Provenance: each value below was estimated by a machine-learned model emulating the named method, and none was calculated or measured. Some random noise has been added.

ML-predicted hybrid DFT (HSE06) | N on O's site next to interstitial Fe in tetragonal SrTiO3 (I4/mcm) | E_b (isolated defects minus complex) for neutral defects | about 3.0 eV
Using ML-predicted hybrid DFT (HSE06), we find that the binding energy (positive if they attract) (between neutral defects) for a tin-on-titanium substitution paired with a fluorine interstitial defect in anatase TiO₂ (I4₁/amd) is about 0.8 eV.
Result for the Mn_i–Si_O complex in cubic Sc2O3 (Ia-3), ML-predicted hybrid DFT (HSE06) level, association energy (energy cost of separating the pair) for neutral pair from neutral constituents: 3.71 eV.
Here the association energy (neutral pair from neutral constituents, positive means attraction) for Cl at an interstitial site neighboring a vanadium atom occupying a W lattice site in 2H-WS2 is given by ML-predicted hybrid DFT (HSE06) as about 0.5 eV.
Note that the ML-predicted hybrid DFT (HSE06) pairing energy (positive = bound) for neutral defects for Ag on Ga's site next to W on Ga's site in wurtzite GaN (P63mc) is 2.11 eV.
